Estimates, from a fitted model

# ML-estimated band-gap energy [eV]; ML-estimated Debye temperature Θ_D [K]; ML-estimated formation energy [eV per atom]; ML-estimated thermal conductivity [W/(cm K)]; ML-estimated atomic volume [Å³]
Ca₀.₀₁Sr₁.₉₉NiMoO₆: 2.09, 430, -2.51, 0.0280, 12.15
Ge0.2Te0.3Pb0.7Se0.8: 0.43, 159, -0.41, 0.00479, 29.2
CrBiSe3: 0.38, 206, -0.52, 0.0100, 23.4
Ca₂Ni₀.₃₉Zn₀.₆₁TeO₆: 3.94, 471, -2.30, 0.0201, 11.75
Al3AsSe3: 2.59, 287, -0.96, 0.0259, 24.0
CsY₉(Cd₂Se₉)₂: 1.97, 201, -1.76, 0.0174, 28.5
orthorhombic CsHoCdSe₃ (Cmcm): 2.53, 165, -1.55, 0.0084, 30.9
Al₀.₆₅In₀.₃₅As₀.₂₈Sb₀.₇₂: 1.29, 270, -0.30, 0.0468, 28.7
Li₂Hf₀.₉₆Zr₀.₀₄F₆: 9.82, 417, -3.72, 0.0329, 11.02
Rb2CdGe3Se8 (P21/c): 2.20, 163, -0.70, 0.0060, 29.8
Al₂BiSeI₇: 1.98, 113, -0.68, 0.00482, 39.1
K₂RbBr₂I: 6.01, 139, -1.91, 0.0125, 40.6
Rb₂Cr₃Se₃O₁₆: 1.95, 306, -1.52, 0.0224, 14.88
triclinic K₂HgS₄BiH (P-1): 2.13, 163, -0.70, 0.00466, 25.1
Rb₂TeH₆: 3.63, 161, -0.30, 0.0166, 20.1
Lu₀.₃Pr₀.₇VO₄: 3.36, 389, -3.13, 0.054, 14.14
SrEr₂S₄: 2.98, 284, -2.40, 0.0199, 23.9
NaGe₂S₆Sb: 2.31, 220, -0.55, 0.0096, 23.9
CaZr4Cu3O12: 2.10, 570, -2.86, 0.0285, 11.24
Cs2PdBr4: 1.95, 110, -1.44, 0.0079, 41.8
In₀.₄₁Ga₀.₅₉N: 2.01, 501, -0.43, 0.352, 12.94
Na2SrGe2Se5: 2.36, 204, -1.07, 0.0083, 26.5
Sr₃CoN₂O: 1.05, 320, -1.36, 0.0195, 18.61
LaY₇Te₉S₃: 1.06, 223, -1.81, 0.0101, 29.7